Task: estimate the ML-r2SCAN, averaged at 300 K, over all directions result for Ba6Be3As2N4 (space group I4/mmm).
Answer: average hole effective mass 0.64 m_0

Q: What does ML-r2SCAN give for AgGdS2 (space group R-3m)?
A: The m_h* is 0.75 m_0.

Task: estimate the ML model of a calculation of effective masses (r2SCAN on HSE06's structure, without spin-orbit coupling) result for Nd2GeS5 (space group P21/c).
Answer: average hole effective mass 1.38 m_0

Task: estimate the ML-r2SCAN result for Mn2GaCr3Se8 (space group R-3m).
Answer: m_h* 1.34 m_0

Q: What does ML-r2SCAN give for Ca4AuSb3 (space group C2/c)?
A: The m_h* is 0.52 m_0.

Q: What does ML-r2SCAN+rVV10 give for Tl2LaYSe4 (space group P2/m)?
A: The m_h* is 0.33 m_0.

Q: What does ML-r2SCAN+rVV10 give for SCl6F2 (space group P21/c)?
A: The m_h* is 4.5 m_0.

Task: estimate the ML-r2SCAN result for SrClF (space group P4/nmm).
Answer: m_h* 3.01 m_0

Task: estimate the ML-r2SCAN+rVV10 result for Tl2PdCl6 (space group P-1).
Answer: m_h* 2.16 m_0

Task: estimate the ML-r2SCAN+rVV10 result for P4Se5 (space group P21/m).
Answer: m_h* 1.52 m_0

Q: What does ML-r2SCAN give for RbLi6AgSe4 (space group P21)?
A: The m_h* is 1.18 m_0.

Q: What does ML-r2SCAN give for Ca8HfTi7O24 (space group I4mm)?
A: The m_h* is 1.84 m_0.

Task: estimate the ML-r2SCAN+rVV10 result for BaH2I (space group Fmmm).
Answer: m_h* 1.08 m_0

Q: What does ML-r2SCAN give for TlLiN2H4P2O6 (space group P-1)?
A: The m_h* is 6.1 m_0.

Task: estimate the ML-r2SCAN+rVV10 result for Tl5CuGeTeS7 (space group Pmc21).
Answer: m_h* 1.22 m_0

Task: estimate the ML-HSE06 with spin-orbit coupling where it matters, averaged at 300 K, over all directions result for Zn4Te3S (space group P3m1).
Answer: average hole effective mass (HSE06) 0.46 m_0

Q: What does ML-r2SCAN give for LiPb2IO6 (space group Fm-3m)?
A: The m_h* is 1.72 m_0.

Q: What does ML-r2SCAN+rVV10 give for Ca2SiSe4 (space group P21/m)?
A: The m_h* is 0.68 m_0.

Task: estimate the ML-r2SCAN result for Sr3MgPa2N6 (space group C2/m).
Answer: m_h* 1.36 m_0

Task: estimate the ML-r2SCAN+rVV10, without spin-orbit coupling, averaged at 300 K, over all directions result for Ba3Be6Zn2S11 (space group C2/m).
Answer: average hole effective mass 1.03 m_0

Q: What does ML-r2SCAN+rVV10 give for Cr5F9NO6P2Se (space group P-1)?
A: The m_h* is 30.5 m_0.

Task: estimate the ML-r2SCAN+rVV10 result for C10H17Br2O3 (space group P21).
Answer: m_h* 12.7 m_0

Task: estimate the ML-r2SCAN result for Tm3GaO6 (space group Cmc21).
Answer: m_h* 2.12 m_0

Task: estimate the ML-r2SCAN+rVV10 result for FrNaPuCl6 (space group P-31c).
Answer: m_h* 15.8 m_0